Crystal; Space group; System; Theory; Result
CsAuSe2; P4/mbm; temperature: 300; ML-r2SCAN+rVV10; average LTC at room temperature excluding isotope scattering, from r2SCAN Boltzmann transport calculations 2.4 W m-1 K-1
YPdSb; P63/mmc; -; ML-DFT (r2SCAN); bulk modulus B 94 GPa